Estimated by a model fitted to DFT

Compound, Space group, Case, Functional, Remark, Result
4H-SiC, -, "lutetium hopping between interstitial positions, charge state +1", ML-estimated HSE06, -, migration barrier 2.28 eV
α-Al2O3, R-3c, B on Al's site next to interstitial Fe, ML-HSE06, shallow levels aren't counted, (+2/+3) triple donor level above the valence band 1.6 eV
ferroelectric orthorhombic HfO2, -, complex formed by substitutional indium on the hafnium site and substitutional silicon on the hafnium site (In_{Hf}–Si_{Hf}), surrogate HSE06, -, "binding energy of the complex (neutral defects, positive = bound) 0.81 eV"
m-ZrO2, -, complex formed by substitutional aluminum on the zirconium site and a native oxygen interstitial (Al_{Zr}–O_{i}), ML-estimated HSE06, -, "binding energy of the complex (E_F at the CBM, positive = bound) 0.05 eV"